Learned estimates of DFT results for known or invented materials:

When the interface between Pd(001) and B-terminated HfB<sub>2</sub>(0001) (aluminium diboride structure) is calculated with ML-r²SCAN+rVV10 (remark: this method failed a lab check), the adhesion work (no more than twice the surface energy of the metal) is 4.28 J m-2.

We ran ML-HSE06 on a gallium vacancy (V<sub>Ga</sub>) in AlGaS<sub>2</sub> (P-4m2, tetragonal) (remark: further charges may be stable) and found that its (0/-1) defect level below the bottom of the conduction band is 1.77 eV.

When BaB4SeO7 (Pmn21) is calculated with ML-r2SCAN, the C11 is 223 GPa.

We ran ML-r2SCAN on Ba<sub>2</sub>O<sub>5</sub>Y<sub>2</sub> (P2<sub>1</sub>/c, monoclinic) and found that its max. phonon frequency is 625 cm-1.